Machine-learning estimates for possibly hypothetical materials (not simulated directly).

Y3RuSb6 (space group Pmmn), Ru and Y on each other's sites, charge: 0 | ML-DFT (r2SCAN) | energy required to interchange two atoms on nearby lattice sites: 3.28 eV
BaMg2Zn2HgAs4 (space group P-1), Ba and Zn on each other's sites, charge: 0 | ML-DFT (r2SCAN) | energy required to interchange two atoms on nearby lattice sites: 2.98 eV
Al2B28Zn (space group P1), interchange of one Zn atom and one Al atom, charge: 0 | ML-DFT (r2SCAN) | energy required to interchange two atoms on nearby lattice sites: -0.16 eV
DyO4Sb (space group P2/c), interchange of one Sb atom and one Dy atom, charge: 0 | ML-DFT (r2SCAN) | energy required to interchange two atoms on nearby lattice sites: 2.42 eV
Mn2Co2Re2B3 (space group Pmma), Mn and Co on each other's sites, charge: 0 | ML-DFT (r2SCAN) | energy required to interchange two atoms on nearby lattice sites: 0.32 eV
NTi2Zr (space group C2/m), interchange of one Zr atom and one Ti atom, charge: 0 | ML-DFT (r2SCAN) | energy required to interchange two atoms on nearby lattice sites: 0.89 eV
InNb6Ru (space group Pm-3), interchange of one Ru atom and one Nb atom, charge: 0 | ML-DFT (r2SCAN) | energy required to interchange two atoms on nearby lattice sites: 0.39 eV
IrMo2Si8 (space group C2/m), interchange of one Mo atom and one Si atom, charge: 0 | ML-DFT (r2SCAN) | energy required to interchange two atoms on nearby lattice sites: 3.18 eV